According to ML-r2SCAN meta-GGA, Hf15Mo3W2C20 (Pmma) has a formation energy of -0.83 eV/atom.